Neural-network predictions for possibly hypothetical materials (not first-principles results)

Within ML-r2SCAN+rVV10, monoclinic Ca3MnAg3 [C2/m] is found to have a predicted electronic band gap of 0.00 eV.

Within ML-DFT-r2SCAN, Pt3Te4 on Si(110) is found to have an energy per unit interface area of -0.02 J/m2.

Mg on Na's site in KNa2BO3 [Pmmn] (in the growth that favours it most) was studied in ML-r2SCAN with HSE06 band edges (remark: further charges may be stable), where its midgap formation energy equals -0.10 eV.

rhombohedral Zr2PS [R3m] was studied in ML-DFT-r2SCAN, where its predicted electronic band gap equals 0.00 eV.